Rough figures, taken from calculations and perturbed at random

| Compound | Space group | Case | Theory | Remark | Result |
|---|---|---|---|---|---|
| rutile SnO<sub>2</sub> | P4<sub>2</sub>/mnm | In atom occupying a Sn lattice site neighboring a Ga atom occupying a Sn lattice site | approximate DFT-HSE06 | - | association energy ((Ga<sub>Sn</sub>–In<sub>Sn</sub>)[2−] from Ga<sub>Sn</sub>[−] + In<sub>Sn</sub>[−], energy cost of separating the pair) -0.45 eV |
| wurtzite AlN | P63mc | B on Al's site next to a vacancy of N | approximate DFT-HSE06 | B_Al–v_N can rearrange into a lower defect | association energy (neutral defects, energy cost of separating the pair) 0.47 eV |
| MgO | Fm-3m | Ga on Mg's site next to a vacancy of Mg | approximate DFT-HSE06 | - | association energy ((Ga<sub>Mg</sub>–V<sub>Mg</sub>)[3−] from Ga<sub>Mg</sub>[−] + V<sub>Mg</sub>[2−], energy cost of separating the pair) -0.59 eV |
| C | Fd-3m | Be on C's site next to a vacancy of C | approximate DFT-HSE06 | - | association energy ((Be<sub>C</sub>–V<sub>C</sub>)[+] from Be<sub>C</sub>[0] + V<sub>C</sub>[+], energy cost of separating the pair) 4.64 eV |
| InGaZnO<sub>4</sub> | P2/m | Ga-site vacancy neighboring a Zn antisite on the Ga site, compositionally ordered alloy | approximate DFT-HSE06 | the host may rearrange around Zn_Ga–v_Ga(0); the host may rearrange around v_Ga(0); v_Ga can rearrange into a lower defect | association energy ((Zn<sub>Ga</sub>–V<sub>Ga</sub>)[0] from Zn<sub>Ga</sub>[0] + V<sub>Ga</sub>[0], energy cost of separating the pair) 1.36 eV |
| zinc-blende InP | F-43m | N on P's site next to a vacancy of In | approximate DFT-HSE06 | N_P–v_In(0) can rearrange into a lower defect; the host may rearrange around N_P–v_In(0); N_P–v_In can rearrange into a lower defect; v_In(0) can rearrange into a lower defect; the host may rearrange around v_In(0); v_In can rearrange into a lower defect | association energy (neutral defects, energy cost of separating the pair) -0.04 eV |
| monoclinic ZrO<sub>2</sub> | - | O-site vacancy neighboring a Nb atom occupying a Zr lattice site | approximate DFT-HSE06 | - | association energy ((Nb<sub>Zr</sub>–V<sub>O</sub>)[−] from Nb<sub>Zr</sub>[−] + V<sub>O</sub>[0], energy cost of separating the pair) 0.32 eV |
| α-quartz SiO2 | P3221 | S on O's site next to interstitial F | approximate DFT-HSE06 | F_i can rearrange into a lower defect | association energy ((S<sub>O</sub>–F<sub>i</sub>)[−] from S<sub>O</sub>[0] + F<sub>i</sub>[−], energy cost of separating the pair) 0.51 eV |
| zircon-type ZrSiO<sub>4</sub> | - | O-site vacancy neighboring a F atom occupying an O lattice site | approximate DFT-HSE06 | the host may rearrange around F_O(-1) | association energy ((F<sub>O</sub>–V<sub>O</sub>)[2−] from F<sub>O</sub>[−] + V<sub>O</sub>[−], energy cost of separating the pair) 0.94 eV |
| Si | - | interstitial Co neighboring B at a substitutional site | approximate DFT-HSE06 | - | association energy ((B<sub>Si</sub>–Co<sub>i</sub>)[0] from B<sub>Si</sub>[−] + Co<sub>i</sub>[+], energy cost of separating the pair) 0.48 eV |
| alpha-Al<sub>2</sub>O<sub>3</sub> | R-3c | La atom occupying an Al lattice site neighboring a Ge atom occupying an Al lattice site | approximate DFT-HSE06 | - | association energy ((Ge<sub>Al</sub>–La<sub>Al</sub>)[2+] from Ge<sub>Al</sub>[+] + La<sub>Al</sub>[+], energy cost of separating the pair) -0.17 eV |
| beta-Si3N4 | P63/m | C on Si's site next to a vacancy of N | approximate DFT-HSE06 | C_Si–v_N can rearrange into a lower defect | association energy ((C<sub>Si</sub>–V<sub>N</sub>)[3+] from C<sub>Si</sub>[0] + V<sub>N</sub>[3+], energy cost of separating the pair) 3.11 eV |
| A-La<sub>2</sub>O<sub>3</sub> | - | Y atom occupying a La lattice site neighboring a N atom occupying an O lattice site | approximate DFT-HSE06 | the host may rearrange around N_O–Y_La(+3); the host may rearrange around N_O(+3); N_O(+3) may not be converged | association energy ((N<sub>O</sub>–Y<sub>La</sub>)[3+] from N<sub>O</sub>[3+] + Y<sub>La</sub>[0], energy cost of separating the pair) 0.81 eV |
| zinc blende SiC | - | B atom occupying a C lattice site neighboring a B atom occupying a C lattice site | approximate DFT-HSE06 | - | association energy (E<sub>F</sub> at the VBM, energy cost of separating the pair) 0.71 eV |
| monoclinic HfO<sub>2</sub> | - | Si atom occupying a Hf lattice site neighboring a Mg atom occupying a Hf lattice site | approximate DFT-HSE06 | the host may rearrange around Mg_Hf–Si_Hf(0) | association energy (neutral defects, energy cost of separating the pair) 0.9 eV |
| ordered Hf<sub>0.5</sub>Zr<sub>0.5</sub>O<sub>2</sub> | Pc | La atom occupying a Hf lattice site neighboring a La atom occupying a Hf lattice site, compositionally ordered alloy | approximate DFT-HSE06 | the host may rearrange around La_Hf–La_Hf(0); La_Hf–La_Hf can rearrange into a lower defect | association energy (neutral defects, energy cost of separating the pair) 0.55 eV |